ML-r2SCAN gives Sr2Pt3Sn [No. 44] a spectral reflectance R(λ) at 550 nm of 46.6 %. ML-r2SCAN+U shifted to the HSE06 gap predicts that LiAlAsF6 [No. 163] has a refractive index at a wavelength of 589 nm of 1.56. ML-r2SCAN predicts that Y2As3 [P2/c] has an elastic tensor component C44 of 47.5 GPa. ML-r2SCAN gives Ba5Zn2In [No. 200] a reflectance at the dip of 43.2 %. ML-r2SCAN predicts that Ni4B3 [No. 166] has a CIELAB lightness L* of 76.6. ML-r2SCAN predicts that Ba5Sb4Se [No. 71] has a bulk modulus (K) of 31 GPa. ML-HSE06 gives YbGeF7 [No. 4] a predicted band gap including spin-orbit coupling of 5.55 eV. ML-r2SCAN predicts that ScZrPTe [No. 160] has a ρ0λ along the best axis of 75 ×10⁻¹⁶ Ω m². ML-r2SCAN predicts that TiV2Mo2 [No. 63] has a Debye-averaged speed of sound of 2.63 km s⁻¹. ML-r2SCAN predicts that ScAuAgAl [No. 216] has an optical absorption per unit volume of a small spherical particle in water between 700 and 1350 nm of 4.80 μm²/μm³. ML-r2SCAN gives Ca2Pt3MgSn4 [No. 115] a quasi-static Q_LSPR (−ε1/ε2) at 633 nm of 0.56. ML-r2SCAN gives Sc2Sn3Si4 [P41212] a net magnetization of 0.000 μB/atom. ML-r2SCAN gives Sr6Cu5 [No. 71] a Fermi-level density of states of 0.69 per eV per atom. ML-r2SCAN predicts that CaMgAu2Al2 [P-3m1] has a universal anisotropy factor AU of 0.74. ML-r2SCAN gives Sn3VGe2C2 [No. 156] an imaginary dielectric function ε2 (interband only) at 0.5 eV of 41.4. ML-r2SCAN gives CoMgPtCu [No. 160] a Debye-averaged speed of sound of 2.57 km s⁻¹.